All results below come from a machine-learned surrogate that estimates what the named method would give; none is a calculation or measurement. Some random noise has been added.

Going by ML-r2SCAN, the minimum segregation energy (interface minus semiconductor interior, at the most favourable site) for the Ag_i defect at the plane of contact between FeB4 and Si(110) (remark: an idealized interface) should be about -1.7 eV.
System: the La_Sn substitutional defect with one As atom in place of a host O atom as its nearest neighbour in rutile SnO2; functional: ML-HSE06; pair binding strength (energy by which the neutral pair lies below its separate neutral constituents): about 1.1 eV.
Entry for an extra Ti atom between lattice sites adjacent to the Cl_C substitutional defect in C (Fd-3m): ML-HSE06 binding energy (cost of moving the two defects far apart, all species neutral) = about 3.9 eV.
For In2O3 (Ia-3) containing one Na atom in an interstitial position and Bi at a site normally held by In as nearest neighbours, the binding energy (neutral pair relative to its separate neutral parts, positive if bound) expected from ML-HSE06 is about 0.49 eV.
Method: ML-HSE06; property: pairing energy (isolated neutral defects minus neutral pair, positive if bound); structure: a single As atom replacing Te paired with C on the Te sublattice at nearest-neighbour distance in zinc-blende ZnTe; value: about -0.30 eV.
System: the Li interstitial next to substitutional H on the Si site in SiGe; functional: ML-HSE06; defect binding energy (pair and separate parts all uncharged, positive means bound): 1.75 eV.
In this work, the binding energy (drop in energy from two distant neutral defects to one neutral pair) for the Ni_i defect directly beside substitutional F on the O site in GeO2 (P42/mnm) at the ML-HSE06 level is 0.1 eV.
